Calculated results with some random noise added

approximate HSE06 predicts that interstitial vanadium diffusion in silicon (neutral, unpaired electrons: 1) (remark: If the spin changes on the way, to 5 unpaired electrons, the barrier in r2SCAN could be as low as 1.18 eV; In HSE06 the form with 5 unpaired electrons is 0.09 eV lower, and its own barrier is 1.00 eV; If the spin changes on the way, to 3 unpaired electrons, the barrier in r2SCAN could be as low as 1.38 eV; If the spin changes on the way, to 3 unpaired electrons, the barrier in HSE06 could be as low as 1.12 eV) has a three-dimensional migration energy of 1.93 eV.
approximate r2SCAN predicts that Co migration by the interstitial mechanism in HfSiO4 (space group I41/amd) (zircon-type, charge +1, unpaired electrons: 2) (remark: By the program's test, r2SCAN's top is a crossing of two electronic states, and not a smooth saddle) has a migration barrier (along [0 0 1]) of 0.54 eV.
approximate r2SCAN gives interstitial N atoms with charge -1 in SiO2 (α-quartz) (remark: The lowest form's or the saddle's largest moves, in the smaller cell and then in HSE06, add up to over 0.8 Å, so HSE06's value is less sure) a migration barrier (in all three dimensions) of 1.44 eV.
approximate HSE06 predicts that Cu on interstitial sites carrying total charge +1 in TiO2 (space group P42/mnm) (rutile) has a migration enthalpy (along [0 0 1]) of 0.02 eV.